# Neural-network predictions for known or invented materials (not calculations)

We ran ML-r2SCAN with HSE06's shift on SiAsTeSe glass (atomic ratio Si:As:Te:Se = 6:10:30:54) (remark: a learned potential made the glass; this method failed a lab check) and found that its predicted Tauc gap energy ET is 1.0 eV.
We ran ML-r2SCAN with HSE06's shift on Hf–Ta–Si–O glass (14.3 at.% Hf, 13.1 at.% Ta, 3.7 at.% Si and 68.8 at.% O) (remark: a learned potential made the glass; this method failed a lab check) and found that its predicted Tauc gap energy ET is 4.9 eV.
We ran ML-r2SCAN with HSE06's shift on amorphous Si70B11Al11La8 oxynitride with 50% N (remark: a learned potential made the glass; this method failed a lab check) and found that its predicted Tauc gap energy ET is 5.0 eV.
When Sn–Mg–Ge–O glass (24 at.% Sn, 7.5 at.% Mg, 4.3 at.% Ge and 64.2 at.% O) is calculated with ML-r2SCAN with HSE06's shift (remark: a learned potential made the glass; this method failed a lab check), the predicted Tauc gap energy ET is 2.6 eV.